A fitted model's guesses (not calculations).

barium gallium arsenide (BaGa₂As₂) [No. 10], (0 0 1) surface plane, from the bulk band edges by ML-HSE -> ionization energy 3.32 eV
rubidium platinum bromide (RbPt₂Br₅) [No. 140], (1 1 1) surface plane, from the bulk band edges by ML-HSE -> ionization energy 6.53 eV